| Formula | Theory | Valence offset (film less substrate) [eV] |
|---|---|---|
| Fm-3m PbSe(110) on I-42d AgAlTe2(101) | ML-r2SCAN+rVV10 with HSE06 band edges | 0.17 |